Compound	Space group	Theory	SOC-induced spin-splitting parameter α (conduction band) [eV Å]
Tl4BaSn3F12	Im-3	ML-r2SCAN+SOC	0.000
triclinic Si$_8$H$_6$N$_2$F$_2$	P$\bar{1}$	ML-r2SCAN+SOC	0.000
rhombohedral Ca$_4$PdO$_6$	R$\bar{3}$c	ML-r2SCAN+SOC	0.000
monoclinic Na$_6$Sr$_2$MgCl$_{12}$	C2/c	ML-r2SCAN+SOC	0.000
BaAuF5	P-1	ML-r2SCAN+SOC	0.000
monoclinic C$_{10}$H$_9$Br$_2$NO$_3$	C2/m	ML-r2SCAN+SOC	0.000
PtAg₂Cl₃F	Amm2	ML-r2SCAN+SOC	0.082
orthorhombic Ca$_2$Cu$_3$O$_5$	Immm	ML-r2SCAN+SOC	0.000
orthorhombic HgIn$_2$Te$_3$Se	P2$_1$2$_1$2$_1$	ML-r2SCAN+SOC	0.392
monoclinic Ca$_9$Cd$_3$Mo$_4$O$_{24}$	P2$_1$/c	ML-r2SCAN+SOC	0.000
rhombohedral Fr$_8$ReTc$_3$F$_{24}$	R3m	ML-r2SCAN+SOC	0.060
tetragonal RbYH$_4$	I4$_1$/amd	ML-r2SCAN+SOC	0.000
triclinic BaAuO$_2$	P$\bar{1}$	ML-r2SCAN+SOC	0.000
monoclinic TaP$_2$NCl$_{12}$	C2/c	ML-r2SCAN+SOC	0.000
orthorhombic V$_2$Ni$_3$Se$_8$	Pbam	ML-r2SCAN+SOC	0.000
LiYSiO4	Pnma	ML-r2SCAN+SOC	0.000